| Crystal | Functional | Remark | Result |
|---|---|---|---|
| InAs/In₀.₆₈₇₅Al₀.₃₁₂₅As₀.₄₃₇₅P₀.₅₆₂₅ interface grown on InP(001) | ML-HSE06 + spin-orbit coupling | this method failed a lab check | CBM of In₀.₆₈₇₅Al₀.₃₁₂₅As₀.₄₃₇₅P₀.₅₆₂₅ relative to InAs 0.69 eV |
| AlₓGa₁₋ₓAs (x = 0.125)/GaAs₁₋ₓPₓ (x = 0.75) interface grown on GaAs(001) | ML-HSE06 + spin-orbit coupling | this method failed a lab check | CBM of GaAs₀.₂₅P₀.₇₅ relative to Al₀.₁₂₅Ga₀.₈₇₅As 0.07 eV |
| GaAs₁₋ₓSbₓ (x = 0.6875)/AlAs₁₋ₓSbₓ (x = 0.4375) interface grown on InAs(110) | ML-HSE06 + spin-orbit coupling | this method failed a lab check | CBM of AlAs₀.₅₆₂₅Sb₀.₄₃₇₅ relative to GaAs₀.₃₁₂₅Sb₀.₆₈₇₅ 0.58 eV |
| In0.625Al0.25Ga0.125As/In0.4375Ga0.5625As on GaSb(001) | ML-HSE06 + spin-orbit coupling | this method failed a lab check | CBM of In₀.₄₃₇₅Ga₀.₅₆₂₅As relative to In₀.₆₂₅Al₀.₂₅Ga₀.₁₂₅As -0.22 eV |
| CdSe₁₋ₓTeₓ (x = 0.8125)/MgSe₁₋ₓTeₓ (x = 0.6875) interface grown on CdTe(110) | ML-HSE06 + spin-orbit coupling | this method failed a lab check | CBM of MgSe₀.₃₁₂₅Te₀.₆₈₇₅ relative to CdSe₀.₁₈₇₅Te₀.₈₁₂₅ 0.82 eV |
| Al0.8125Ga0.1875Sb/In0.3125Al0.6875As0.5Sb0.5 on GaSb(001) | ML-HSE06 + spin-orbit coupling | this method failed a lab check | CBM of In₀.₃₁₂₅Al₀.₆₈₇₅As₀.₅Sb₀.₅ relative to Al₀.₈₁₂₅Ga₀.₁₈₇₅Sb -0.31 eV |
| GaAs₁₋ₓPₓ (x = 0.875)/Si₁₋ₓGeₓ (x = 0.8125) interface grown on Si₀.₅Ge₀.₅(001) | ML-HSE06 + spin-orbit coupling | this method failed a lab check | CBM of Si₀.₁₈₇₅Ge₀.₈₁₂₅ relative to GaAs₀.₁₂₅P₀.₈₇₅ 0.01 eV |
| Zn₀.₁₈₇₅Cd₀.₁₂₅Mg₀.₆₈₇₅S/MgS₀.₃₁₂₅Se₀.₄₃₇₅Te₀.₂₅ interface grown on MgS₀.₈₇₅Se₀.₁₂₅(001) | ML-HSE06 + spin-orbit coupling | this method failed a lab check | CBM of MgS₀.₃₁₂₅Se₀.₄₃₇₅Te₀.₂₅ relative to Zn₀.₁₈₇₅Cd₀.₁₂₅Mg₀.₆₈₇₅S 0.22 eV |
| In₀.₃₇₅Ga₀.₆₂₅As₀.₁₂₅Sb₀.₈₇₅/Si₁₋ₓGeₓ (x = 0.3125) interface grown on GaAs₀.₃₇₅Sb₀.₆₂₅(110) | ML-HSE06 + spin-orbit coupling | this method failed a lab check | CBM of Si₀.₆₈₇₅Ge₀.₃₁₂₅ relative to In₀.₃₇₅Ga₀.₆₂₅As₀.₁₂₅Sb₀.₈₇₅ -0.50 eV |
| MgS0.5625Se0.4375/GaAs0.625Sb0.375 on InP(001) | ML-HSE06 + spin-orbit coupling | this method failed a lab check | CBM of GaAs₀.₆₂₅Sb₀.₃₇₅ relative to MgS₀.₅₆₂₅Se₀.₄₃₇₅ -0.66 eV |
| Al0.125Ga0.875As0.625P0.375/ZnS0.5Se0.5 on Si0.75Ge0.25(001) | ML-HSE06 + spin-orbit coupling | this method failed a lab check | CBM of ZnS₀.₅Se₀.₅ relative to Al₀.₁₂₅Ga₀.₈₇₅As₀.₆₂₅P₀.₃₇₅ -0.11 eV |
| Si₁₋ₓGeₓ (x = 0.25)/Si₁₋ₓGeₓ (x = 0.40625) interface grown on Si₀.₂₅Ge₀.₇₅(001) | ML-HSE06 + spin-orbit coupling | this method failed a lab check | CBM of Si₀.₅₉₃₇₅Ge₀.₄₀₆₂₅ relative to Si₀.₇₅Ge₀.₂₅ 0.15 eV |
| InₓAl₁₋ₓAs (x = 0.5625)/GaSb interface grown on AlP₀.₀₆₂₅Sb₀.₉₃₇₅(001) | ML-HSE06 + spin-orbit coupling | this method failed a lab check | CBM of GaSb relative to In₀.₅₆₂₅Al₀.₄₃₇₅As 0.38 eV |
| Si₁₋ₓGeₓ (x = 0.25)/AlAs₁₋ₓPₓ (x = 0.6875) interface grown on Ge(110) | ML-HSE06 + spin-orbit coupling | this method failed a lab check | CBM of AlAs₀.₃₁₂₅P₀.₆₈₇₅ relative to Si₀.₇₅Ge₀.₂₅ 0.12 eV |
| InₓAl₁₋ₓN (x = 0.125)/AlₓGa₁₋ₓN (x = 0.5625) interface grown on AlN(0001) | ML-HSE06 + spin-orbit coupling | this method failed a lab check | CBM of Al₀.₅₆₂₅Ga₀.₄₃₇₅N relative to In₀.₁₂₅Al₀.₈₇₅N 0.13 eV |
| In₀.₁₈₇₅Al₀.₁₈₇₅Ga₀.₆₂₅N/AlₓGa₁₋ₓN (x = 0.125) interface grown on GaN(101̄0) | ML-HSE06 + spin-orbit coupling | this method failed a lab check | CBM of Al₀.₁₂₅Ga₀.₈₇₅N relative to In₀.₁₈₇₅Al₀.₁₈₇₅Ga₀.₆₂₅N 0.39 eV |
| InAs0.625P0.375/In0.8125Al0.1875P on GaAs(001) | ML-HSE06 + spin-orbit coupling | this method failed a lab check | CBM of In₀.₈₁₂₅Al₀.₁₈₇₅P relative to InAs₀.₆₂₅P₀.₃₇₅ 0.57 eV |
| In0.3125Ga0.6875As0.875P0.125/In0.1875Al0.8125P on GaAs(001) | ML-HSE06 + spin-orbit coupling | this method failed a lab check | CBM of In₀.₁₈₇₅Al₀.₈₁₂₅P relative to In₀.₃₁₂₅Ga₀.₆₈₇₅As₀.₈₇₅P₀.₁₂₅ 0.10 eV |
| MgₓZn₁₋ₓO (x = 0.125)/In₀.₁₈₇₅Al₀.₆₂₅Ga₀.₁₈₇₅N interface grown on AlN(101̄0) | ML-HSE06 + spin-orbit coupling | this method failed a lab check | CBM of In₀.₁₈₇₅Al₀.₆₂₅Ga₀.₁₈₇₅N relative to Mg₀.₁₂₅Zn₀.₈₇₅O 0.32 eV |
| InₓAl₁₋ₓSb (x = 0.5625)/In₀.₈₇₅Al₀.₁₂₅As₀.₅₆₂₅Sb₀.₄₃₇₅ interface grown on In₀.₂₅Ga₀.₇₅Sb(110) | ML-HSE06 + spin-orbit coupling | this method failed a lab check | CBM of In₀.₈₇₅Al₀.₁₂₅As₀.₅₆₂₅Sb₀.₄₃₇₅ relative to In₀.₅₆₂₅Al₀.₄₃₇₅Sb -0.90 eV |
| InP/InP0.75Sb0.25 on Zn0.8125Mg0.1875Te(001) | ML-HSE06 + spin-orbit coupling | this method failed a lab check | CBM of InP₀.₇₅Sb₀.₂₅ relative to InP -0.08 eV |
| InₓGa₁₋ₓAs (x = 0.125)/Al₀.₆₂₅Ga₀.₃₇₅As₀.₁₈₇₅P₀.₈₁₂₅ interface grown on GaAs(001) | ML-HSE06 + spin-orbit coupling | this method failed a lab check | CBM of Al₀.₆₂₅Ga₀.₃₇₅As₀.₁₈₇₅P₀.₈₁₂₅ relative to In₀.₁₂₅Ga₀.₈₇₅As 0.07 eV |
| Ge₁₋ₓSnₓ (x = 0.125)/GaAs interface grown on Ge(001) | ML-HSE06 + spin-orbit coupling | this method failed a lab check | CBM of GaAs relative to Ge₀.₈₇₅Sn₀.₁₂₅ 0.08 eV |
| HgₓCd₁₋ₓS (x = 0.0625)/AlₓGa₁₋ₓSb (x = 0.8125) interface grown on InP(001) | ML-HSE06 + spin-orbit coupling | this method failed a lab check | CBM of Al₀.₈₁₂₅Ga₀.₁₈₇₅Sb relative to Hg₀.₀₆₂₅Cd₀.₉₃₇₅S 0.97 eV |
| ZnSe₁₋ₓTeₓ (x = 0.75)/In₀.₀₆₂₅Al₀.₂₅Ga₀.₆₈₇₅As interface grown on GaAs(001) | ML-HSE06 + spin-orbit coupling | this method failed a lab check | CBM of In₀.₀₆₂₅Al₀.₂₅Ga₀.₆₈₇₅As relative to ZnSe₀.₂₅Te₀.₇₅ -0.42 eV |
| Si₁₋ₓSnₓ (x = 0.09375)/InₓGa₁₋ₓP (x = 0.625) interface grown on Ge(001) | ML-HSE06 + spin-orbit coupling | this method failed a lab check | CBM of In₀.₆₂₅Ga₀.₃₇₅P relative to Si₀.₉₀₆₂₅Sn₀.₀₉₃₇₅ 0.48 eV |
| Si₁₋ₓGeₓ (x = 0.8125)/Si₁₋ₓGeₓ (x = 0.28125) interface grown on Si₀.₇₅Ge₀.₂₅(001) | ML-HSE06 + spin-orbit coupling | this method failed a lab check | CBM of Si₀.₇₁₈₇₅Ge₀.₂₈₁₂₅ relative to Si₀.₁₈₇₅Ge₀.₈₁₂₅ -0.24 eV |
| In₀.₈₇₅Al₀.₁₂₅As₀.₅₆₂₅P₀.₄₃₇₅/In₀.₄₃₇₅Al₀.₃₇₅Ga₀.₁₈₇₅As₀.₇₅Sb₀.₂₅ interface grown on InP(110) | ML-HSE06 + spin-orbit coupling | this method failed a lab check | CBM of In₀.₄₃₇₅Al₀.₃₇₅Ga₀.₁₈₇₅As₀.₇₅Sb₀.₂₅ relative to In₀.₈₇₅Al₀.₁₂₅As₀.₅₆₂₅P₀.₄₃₇₅ 0.26 eV |
| Si₁₋ₓGeₓ (x = 0.1875)/Si₀.₈₁₂₅Ge₀.₀₆₂₅Sn₀.₁₂₅ interface grown on Si₀.₅Ge₀.₅(001) | ML-HSE06 + spin-orbit coupling | this method failed a lab check | CBM of Si₀.₈₁₂₅Ge₀.₀₆₂₅Sn₀.₁₂₅ relative to Si₀.₈₁₂₅Ge₀.₁₈₇₅ 0.14 eV |
| Si₁₋ₓGeₓ (x = 0.84375)/InP interface grown on Si₀.₂₅Ge₀.₇₅(001) | ML-HSE06 + spin-orbit coupling | this method failed a lab check | CBM of InP relative to Si₀.₁₅₆₂₅Ge₀.₈₄₃₇₅ -0.17 eV |
| InP/In₀.₁₂₅Ga₀.₈₇₅As₀.₃₁₂₅Sb₀.₆₈₇₅ interface grown on In₀.₁₂₅Ga₀.₈₇₅As(001) | ML-HSE06 + spin-orbit coupling | this method failed a lab check | CBM of In₀.₁₂₅Ga₀.₈₇₅As₀.₃₁₂₅Sb₀.₆₈₇₅ relative to InP 0.28 eV |
| ZnₓCd₁₋ₓSe (x = 0.1875)/Zn₀.₅₆₂₅Cd₀.₄₃₇₅Se₀.₉₃₇₅Te₀.₀₆₂₅ interface grown on Cd₀.₈₇₅Mg₀.₁₂₅S(001) | ML-HSE06 + spin-orbit coupling | this method failed a lab check | CBM of Zn₀.₅₆₂₅Cd₀.₄₃₇₅Se₀.₉₃₇₅Te₀.₀₆₂₅ relative to Zn₀.₁₈₇₅Cd₀.₈₁₂₅Se 0.29 eV |